# Machine-learning estimates for real and hypothetical materials (not calculations)

Within ML-r²SCAN+rVV10, NH4H2AsO4 (P212121) is found to have a mh* of 16.3 mₑ.

Hf2Au on CdTe(110) was studied in ML-DFT-r2SCAN, where its interface energy E_int equals 0.56 J m⁻².